Task: estimate the ML-r2SCAN+rVV10 result for amorphous As$_{27}$S$_9$Se$_{42}$Si$_{22}$ (remark: a learned potential made the glass).
Answer: Young's modulus 15.2 GPa

Q: What does ML-r2SCAN+rVV10 give for amorphous Al$_{0.45}$Bi$_{0.29}$Hf$_{0.26}$O$_{1.63}$ (remark: a learned potential made the glass)?
A: The Young's modulus is 102 GPa.

Task: estimate the ML-r2SCAN+rVV10 result for amorphous Ge$_{31}$S$_{33}$Se$_{36}$ (remark: a learned potential made the glass).
Answer: Young's modulus 14.4 GPa

Task: estimate the ML-r2SCAN+rVV10 result for amorphous Ge$_{0.51}$Mg$_{0.26}$Sn$_{0.23}$O$_{1.74}$ (remark: a learned potential made the glass).
Answer: Young's modulus 95 GPa

Q: What does ML-r2SCAN+rVV10 give for amorphous Hf$_{0.78}$Si$_{0.22}$O$_x$N$_y$ (N/(N+O) = 0.16) (remark: a learned potential made the glass)?
A: The Young's modulus is 140 GPa.

Q: What does ML-r2SCAN+rVV10 give for amorphous Ge$_9$Sb$_{18}$Se$_{15}$Te$_{58}$ (remark: a learned potential made the glass)?
A: The Young's modulus is 19.8 GPa.

Task: estimate the ML-r2SCAN+rVV10 result for amorphous Sn70Zn17Pb13 oxide (remark: a learned potential made the glass).
Answer: Young's modulus 102 GPa

Q: What does ML-r2SCAN+rVV10 give for amorphous Si$_{0.85}$B$_{0.15}$O$_x$N$_y$ (N/(N+O) = 0.82) (remark: a learned potential made the glass)?
A: The Young's modulus is 221 GPa.

Task: estimate the ML-r2SCAN+rVV10 result for amorphous Al$_{0.42}$Ta$_{0.41}$Bi$_{0.09}$Ti$_{0.08}$O$_{1.95}$ (remark: a learned potential made the glass).
Answer: Young's modulus 105 GPa

Q: What does ML-r2SCAN+rVV10 give for amorphous Te43N43Si14 at 2.225 g/cm³ (remark: a learned potential made the glass)?
A: The Young's modulus is 37.6 GPa.

Q: What does ML-r2SCAN+rVV10 give for amorphous Si$_{0.48}$Ti$_{0.27}$P$_{0.17}$Zr$_{0.08}$O$_{2.085}$ (remark: a learned potential made the glass)?
A: The Young's modulus is 66 GPa.

Task: estimate the ML-r2SCAN+rVV10 result for amorphous Te$_{0.81}$Nb$_{0.19}$O$_{2.095}$ (remark: a learned potential made the glass).
Answer: Young's modulus 51.1 GPa

Q: What does ML-r2SCAN+rVV10 give for amorphous Al$_{0.41}$B$_{0.37}$Si$_{0.22}$O$_{1.61}$ (remark: a learned potential made the glass)?
A: The Young's modulus is 69 GPa.

Task: estimate the ML-r2SCAN meta-GGA result for amorphous Ti47Nb31Si15Zr7 (remark: a learned potential made the glass; the modulus is about 15% above a fully relaxed glass's).
Answer: Young's modulus 116 GPa

Task: estimate the ML-r2SCAN+rVV10 result for amorphous Ta53Zr47 oxide (remark: a learned potential made the glass).
Answer: Young's modulus 112 GPa

Task: estimate the ML-r2SCAN+rVV10 result for amorphous Si$_{0.44}$B$_{0.31}$C$_{0.16}$N$_{0.09}$ (ρ = 2.042 g/cm³) (remark: a learned potential made the glass).
Answer: Young's modulus 122 GPa

Task: estimate the ML-r2SCAN+rVV10 result for amorphous Ti$_{0.68}$Na$_{0.14}$Zn$_{0.09}$Y$_{0.09}$O$_{1.655}$ (remark: a learned potential made the glass).
Answer: Young's modulus 107 GPa

Task: estimate the ML-r2SCAN+rVV10 result for amorphous Si$_{0.69}$C$_{0.31}$ (ρ = 2.564 g/cm³) (remark: a learned potential made the glass).
Answer: Young's modulus 177 GPa

Q: What does ML-r2SCAN+rVV10 give for amorphous Al$_{0.85}$Ba$_{0.11}$B$_{0.04}$O$_x$N$_y$ (N/(N+O) = 0.47) (remark: a learned potential made the glass)?
A: The Young's modulus is 148 GPa.

Q: What does ML-r2SCAN+rVV10 give for amorphous Al$_{0.48}$K$_{0.29}$Hf$_{0.23}$O$_x$N$_y$ (N/(N+O) = 0.14) (remark: a learned potential made the glass)?
A: The Young's modulus is 86 GPa.

Q: What does ML-r2SCAN+rVV10 give for amorphous Ge$_{33}$S$_9$Te$_{29}$W$_{29}$ (remark: a learned potential made the glass)?
A: The Young's modulus is 57 GPa.

Q: What does ML-r2SCAN meta-GGA give for amorphous Ni59Ta30B11 (remark: a learned potential made the glass; the modulus is about 15% above a fully relaxed glass's)?
A: The Young's modulus is 157 GPa.

Q: What does ML-r2SCAN+rVV10 give for amorphous B$_{55}$H$_8$Pd$_{17}$Si$_{20}$ (ρ = 2.179 g/cm³) (remark: a learned potential made the glass)?
A: The Young's modulus is 145 GPa.

Q: What does ML-r2SCAN+rVV10 give for amorphous Zr$_{0.68}$Ba$_{0.21}$Nb$_{0.11}$O$_{1.845}$ (remark: a learned potential made the glass)?
A: The Young's modulus is 96 GPa.